We used a machine-learned model to estimate what the named method would give for every value below; these are not calculations or measurements. Some random noise has been added.

Checked the estimated HSE06 neutral-pair binding energy for Ga at a site normally held by Ge as a nearest neighbour of a single Pt atom replacing Ge in quartz-type GeO2 and got 1.60 eV.
[estimated HSE06] The association energy (energy released on pairing, with all species neutral) for a single Ca atom replacing W immediately neighbouring the O_i defect in WS2 (P63/mmc) is 0.6 eV.
The estimated HSE06 binding energy (separated minus paired, all defects neutral) for a vacancy left by a missing Si atom and one Li atom in place of a host N atom side by side in orthorhombic Si2N2O is 6.39 eV.
The table lists the estimated HSE06 association energy (energy released on pairing, with all species neutral) for a defect pair in HfO2 (Pca21) with Ru on the Hf sublattice next to one Ru atom in an interstitial position as 5.62 eV.
The short answer is that the estimated HSE06 binding energy (separated minus paired, all defects neutral) for a single Cr adatom next to the S adatom in monolayer MoTe2 is about 0.6 eV.
According to estimated HSE06, the neutral-pair binding energy (positive when the pair is more stable than its separate neutral parts) for the O vacancy paired with P occupying one Cu site at nearest-neighbour distance in Cu2O (Pn-3m) equals 1.72 eV.
Here the defect-pair binding energy for Na at a site normally held by Si adjacent to an interstitial Mn atom in 3C-SiC (remark: all defects neutral) is given by estimated HSE06 as 3.5 eV.
In estimated HSE06, the binding energy (cost of moving the two defects far apart, all species neutral) associated with the nearest-neighbour configuration of one Sc atom in an interstitial position and the Ti interstitial in zinc-blende GaSb is 0.9 eV.
Evaluating the binding energy (neutral pair relative to its separate neutral parts, positive if bound) for a complex of an added Zn atom on top of the layer and Ru on the Mo sublattice at nearest-neighbour separation in monolayer MoSe2 with estimated HSE06 gives 1.3 eV.
The estimated HSE06 result for the complex binding energy (sum of the two neutral formation energies minus that of the neutral pair) of the 1NN complex of an extra Zr atom between lattice sites with F substituting for N in BN (P63/mmc) is 3.2 eV.
At the estimated HSE06 level, the neutral-state binding energy for the nearest-neighbour configuration of Si occupying one F site and the Ca monovacancy in CaF2 (Fm-3m) is about 7.2 eV.
The table lists the estimated HSE06 association energy (energy released on pairing, with all species neutral) for As at a site normally held by Ce paired with the Pt interstitial at nearest-neighbour distance in CeO2 as 3.5 eV.
Checked the estimated HSE06 binding energy (neutral pair relative to its separate neutral parts, positive if bound) for the first-neighbour pair formed by one Pt atom in an interstitial position and a single Sb atom replacing Ce in CeO2 and got about 2.7 eV.
Checked the estimated HSE06 pair binding energy (energy of the isolated neutral defects minus that of the neutral pair) for an interstitial F atom and an interstitial Zr atom in adjacent positions in the CdTe (F-43m) lattice and got 2.9 eV.
For a vacancy on the S sublattice immediately neighbouring In occupying one W site in bulk 2H-WS2, the neutral-pair binding energy (positive when the pair is more stable than its separate neutral parts) at the estimated HSE06 level of theory is 1.49 eV.
Estimated HSE06 predicts the neutral-pair binding energy for an empty Y lattice site and one Be atom in place of a host Y atom on neighbouring sites in Y2O3 (Ia-3) to be 0.3 eV.
Our estimated HSE06 estimate of the association energy (energy released on pairing, with all species neutral) for the first-neighbour pair formed by a single Ag atom replacing Hf and a single Co interstitial in polar orthorhombic HfO2 is about 5.60 eV.
